# Surrogate-model predictions for known or invented materials (not first-principles results)

ML-r²SCAN with HSE06 band edges run on ScLuO3 [R-3c], Mg on Lu's site (remark: further charges may be stable) finished: transition level below conduction band (0/-1) = 5.2 eV
ML-r²SCAN with HSE06 band edges run on Ag2SeO3 [P21/c], Sb on O's site (remark: further charges may be stable) finished: transition level below conduction band (0/-1) = 1.5 eV
ML-DD-RSH-CAM run on tungsten diselenide (WSe2) [No. 194], Br atom occupying a Se lattice site (remark: further charges may be stable) finished: transition level below conduction band (0/-1) = 0.0 eV
ML-r²SCAN+rVV10 with HSE06 band edges run on copper vanadium telluride (Cu3VTe4) [No. 215], Si atom occupying a vanadium lattice site (remark: further charges may be stable) finished: transition level below conduction band (0/-1) = 1.0 eV
ML-DFT-HSE06 run on Li2HgSiTe3Se [Cm], Sb on Hg's site (remark: further charges may be stable) finished: transition level below conduction band (0/-1) = 0.3 eV
ML-r²SCAN+rVV10 with HSE06 band edges run on In6Se7 [No. 11], P atom occupying a Se lattice site (remark: further charges may be stable) finished: transition level below conduction band (0/-1) = 0.3 eV
ML-r²SCAN with HSE06 band edges run on GaAlP2 [No. 115], Ru atom occupying an Al lattice site (remark: further charges may be stable) finished: transition level below conduction band (0/-1) = 0.6 eV
ML-DFT-HSE06 run on Y3TlO6 [No. 5], O vacancy (remark: further charges may be stable) finished: transition level below conduction band (0/-1) = 0.3 eV
ML-DFT-HSE06 run on C10H8N8 [No. 2], N vacancy (remark: further charges may be stable) finished: transition level below conduction band (0/-1) = 1.0 eV
ML-DD-RSH-CAM run on barium tetratitanate (BaTi4O9) [No. 59], Al atom occupying a Ti lattice site (remark: further charges may be stable) finished: transition level below conduction band (0/-1) = 3.6 eV
ML-DFT-HSE06 run on Cu3In5Te4As2S2 [No. 65], Mg atom occupying an In lattice site (remark: further charges may be stable) finished: transition level below conduction band (0/-1) = 0.8 eV
ML-r²SCAN with HSE06 band edges run on Ba3Te2O9 [No. 194], N atom occupying a Te lattice site (remark: further charges may be stable) finished: transition level below conduction band (0/-1) = 2.5 eV
ML-r²SCAN+rVV10 with HSE06 band edges run on gallium(II) sulfide (GaS) [No. 187], C atom occupying a S lattice site (remark: further charges may be stable) finished: transition level below conduction band (0/-1) = 1.6 eV
ML-r²SCAN+rVV10 with HSE06 band edges run on Al2Cu2Te3Se [No. 5], Si atom occupying an Al lattice site (remark: further charges may be stable) finished: transition level below conduction band (0/-1) = 0.7 eV
ML-r²SCAN+rVV10 with HSE06 band edges run on CdZnSe2 [I-42d], Fe on Cd's site (remark: further charges may be stable) finished: transition level below conduction band (0/-1) = 0.0 eV
ML-DD-RSH-CAM run on NbNa3Te4 [No. 215], H at an interstitial site (remark: further charges may be stable) finished: transition level below conduction band (0/-1) = 1.0 eV
ML-DFT-HSE06 run on Zn3SSe2 [No. 9], Cl atom occupying a S lattice site (remark: further charges may be stable) finished: transition level below conduction band (0/-1) = 0.0 eV
ML-r²SCAN+rVV10 with HSE06 band edges run on Te16H6O8Pb2 [No. 12], N atom occupying an O lattice site (remark: further charges may be stable) finished: transition level below conduction band (0/-1) = 0.9 eV
ML-r²SCAN with HSE06 band edges run on Mg3SiO6 [No. 9], Cl atom occupying an O lattice site (remark: further charges may be stable) finished: transition level below conduction band (0/-1) = 2.8 eV
ML-DFT-HSE06 run on CdCu2GeTe2Se2 [No. 5], Li atom occupying a Cd lattice site (remark: further charges may be stable) finished: transition level below conduction band (0/-1) = 0.7 eV
ML-DFT-HSE06 run on TaMgLaSrO6 [No. 7], Li atom occupying a Sr lattice site (remark: further charges may be stable) finished: transition level below conduction band (0/-1) = 4.8 eV
ML-DD-RSH-CAM run on double perovskite YSr2SbO6, N atom occupying an O lattice site (remark: further charges may be stable) finished: transition level below conduction band (0/-1) = 3.8 eV
ML-r²SCAN with HSE06 band edges run on tantalum oxynitride (TaON) [No. 5], N-on-O antisite (remark: further charges may be stable) finished: transition level below conduction band (0/-1) = 2.3 eV
ML-DFT-HSE06 run on CaSr2O3 [No. 164], N atom occupying an O lattice site (remark: further charges may be stable) finished: transition level below conduction band (0/-1) = 2.3 eV
ML-DFT-HSE06 run on AuGeAs [No. 5], O atom occupying an As lattice site (remark: further charges may be stable) finished: transition level below conduction band (0/-1) = 0.1 eV
ML-r²SCAN+rVV10 with HSE06 band edges run on Be4SSe3 [No. 160], Li atom occupying a Be lattice site (remark: further charges may be stable) finished: transition level below conduction band (0/-1) = 3.2 eV
ML-DD-RSH-CAM run on Sn3Zn3Cu6Se4S8 [No. 8], N atom occupying a Se lattice site (remark: further charges may be stable) finished: transition level below conduction band (0/-1) = 0.9 eV
ML-DFT-HSE06 run on Ga2Ag2Te3Se [No. 5], Ga vacancy (remark: further charges may be stable) finished: transition level below conduction band (0/-1) = 1.1 eV
ML-r²SCAN with HSE06 band edges run on HgAs2 [No. 96], Se atom occupying an As lattice site (remark: further charges may be stable) finished: transition level below conduction band (0/-1) = 0.0 eV
ML-DFT-HSE06 run on GaSe2 [No. 1], Sb atom occupying a Se lattice site (remark: further charges may be stable) finished: transition level below conduction band (0/-1) = 0.5 eV
ML-DD-RSH-CAM run on Sn2Ag3B3Sb6 [No. 217], Ag vacancy (remark: further charges may be stable) finished: transition level below conduction band (0/-1) = 0.7 eV
ML-r²SCAN+rVV10 with HSE06 band edges run on Mg2CdZn2Te5 [I-4m2], Ni on Mg's site (remark: further charges may be stable) finished: transition level below conduction band (0/-1) = 1.0 eV